# Neural-network predictions for known or invented materials (not first-principles results)

compound & symmetry & functional & conduction-band spin-splitting coefficient α [eV Å] \\
\hline
Tl3BiLa2Se6 & C2/m & ML-r²SCAN + SOC & 0.0000 \\
orthorhombic Be$_7$P$_3$ON$_9$ & Pmm2, No. 25 & ML-r²SCAN + SOC & 0.0340 \\